Estimates, from a fitted model

# ML-estimated band gap energy [eV]; ML-estimated formation enthalpy per atom [eV per atom]; ML-estimated thermal conductivity [W/(m K)]
CuGeKS3 is 2.16 -0.78 1.03
YVGe2O8 is 3.40 -2.53 4.60
Ge3Ir2 is 0.59 -0.35 9.4
SrMgIn0.05Sn0.95Se4 is 1.99 -1.24 0.83
Ge2MnS6Sb2 is 1.58 -0.47 0.94
Eu2OS6Si2Zn is 2.60 -1.74 1.43
Ba0.2Sr0.8Te is 3.32 -1.98 2.94
Na3Nb2AsSe11 is 1.52 -0.72 0.84
CeO8P2Sb is 3.43 -2.71 2.26
Al2EuSe4 is 2.78 -1.51 1.47
LiMgNaS2 is 4.22 -1.54 2.77
GeIn0.2P1.8H16C6I2 (No. 2) is 2.67 -0.12 1.64
NaBr0.05Cl0.95 is 8.12 -2.12 4.12
CuKSe3Si is 2.16 -0.81 0.82
Zn3Br0.2N0.8O0.396 is 1.59 -0.35 2.56
CoGa1.96Rh0.04O4 is 3.22 -2.00 6.1
ZnSc2S1.82Se2.18 is 1.63 -1.71 2.63
W0.2Ru0.8CoO3 is 0.68 -1.37 4.28
Sr2Zn0.7Mg0.3Ge2O7 is 4.97 -2.57 2.14
BaCdSe4Sn is 2.22 -1.08 0.72
Na3PS3 is 3.47 -1.08 1.45
Sb2Se2.82S0.18 is 1.16 -0.26 0.79
Cu1.222In3.6309Ga1.5561Se7.591 is 1.33 -0.61 2.07
Br2Te is 1.91 -0.32 0.97